Machine-learning estimates for known or invented materials (not calculations)

tantalum in Pm-3n, No. 223, single copper impurity atom by ML-r²SCAN → heat of solution from its element 0.38 eV
amorphous La82Al11Si7 oxide by ML-r²SCAN (remark: a learned potential made the glass) → formation energy -3.43 eV/atom
Ag2F7NiY in Imma, No. 74 by ML-r2SCAN+U → electron effective mass 0.58 m_e
In0.8125Ga0.1875As/In0.125Al0.625Ga0.25As on GaAs(110) by ML-HSE06+SOC (remark: this method failed a lab check) → electron barrier from the first layer into the second 0.76 eV
c-BN (110)–Ca3Au interface by ML-r2SCAN with HSE06 band edges (remark: this method failed a lab check) → electron barrier 2.03 eV
Ga24Ge2Ni12Rh6Zn in P3m1, No. 156 by ML-r²SCAN → shear modulus 52 GPa
Nb4Pt2Se7S7 in C2/m by ML-HSE → estimated band gap 0.09 eV
GaHfNi2 in Cmmm, No. 65 by ML-r²SCAN → shear modulus 60 GPa
strontium arsenide in Cm, No. 8 by ML-HSE → estimated band gap 1.45 eV
MoSeS in P-6m2, Mo vacancy by ML-HSE (remark: further charges may be stable) → transition level above valence band (0/-1) 0.71 eV
amorphous Si78N15B7 oxide by ML-r2SCAN+rVV10 (remark: a learned potential made the glass) → Young's modulus 65 GPa
CaNb2O9Sr3 in P2_1/c, No. 14, V_O by ML-r2SCAN with HSE06 band edges (remark: further charges may be stable) → transition level above valence band (+1/0) 4.23 eV
CoSi2 (111)/La2Hf2O7 (110) Schottky contact by ML-r2SCAN+rVV10 with HSE06 band edges (remark: this method failed a lab check) → electron barrier 2.15 eV
Ga4SnAs2P2Se in P21/m, (10-2) surface by ML-r2SCAN+rVV10 → surface energy 0.71 J/m2
Ag2CaMnO4 in P21, (102) surface, from the bulk band edges by ML-HSE → ionization potential 5.64 eV
In0.4375Al0.4375Ga0.125As0.25P0.75/In0.5Ga0.5As heterostructure, coherently strained to (001)-oriented InP by ML-HSE06+SOC (remark: this method failed a lab check) → electron barrier from the first layer into the second -0.69 eV
CdO (100) on top of TiS2 (0001) by ML-r2SCAN+rVV10 (remark: this method failed a lab check) → work of separation 0.57 J/m²
Mg15As19Te66 glass (at.%) by ML-r2SCAN+D3 (remark: a learned potential made the glass) → formation energy -0.10 eV/atom
K (110) in contact with LiGaO2 (100) (β-NaFeO2 structure) by ML-r2SCAN+rVV10 with HSE06 band edges → electron barrier 0.79 eV
VNi6Pt in P-6m2, (20-21) surface by ML-r²SCAN → work function 4.85 eV
Au3Ti on top of a-ZrO2 by ML-r²SCAN (remark: a learned potential made the glass; this method failed a lab check) → effective work function 4.13 eV
AlN (0001)–Ag3Sn interface by ML-r²SCAN → interface energy 1.87 J/m²
GeO2–Al2O3 glass (69.3 mol% GeO2, 30.7 mol% Al2O3) by an ML model of a learned potential → density 3.30 g/cm³
GaSb4Sc3 in P-43m, No. 215 by ML-r2SCAN+rVV10 → mean linear thermal expansion at 300 K 6.2 ppm/K
CsGaSnTe4 in P4/n, No. 85, (001) face by ML-r2SCAN+rVV10 → ionization potential 4.32 eV
KIn2Te3 in Imm2 by ML-r2SCAN+rVV10 → bulk modulus 20.2 GPa
CdNi4Sc in F-43m, No. 216 by ML-r²SCAN → resistivity at 300 K 12.0 μΩ cm
TaMoN (001)/InGaP2 (100) [zincblende (110)] Schottky contact by ML-r2SCAN+rVV10 with HSE06 band edges (remark: this method failed a lab check) → electron barrier 1.08 eV
a-Be0.9Hf0.1O1.1/Ge heterojunction by ML-r2SCAN with hybrid band edges (remark: a learned potential made the glass; this method failed a lab check) → electron barrier 3.78 eV
RbOH·3H2O in P2_1/c, No. 14, H_i, in the growth environment that most promotes this defect by ML-r2SCAN+rVV10 with HSE06 band edges (remark: further charges may be stable) → formation energy with Fermi level in mid gap 0.57 eV
Al10Tb3Zn2 in Pnma, No. 62 by ML-r²SCAN (remark: 4f levels left out) → estimated band gap 0.00 eV
Sc3Se4 in C2/m, No. 12, (100) face by ML-r2SCAN+rVV10 → work function 2.89 eV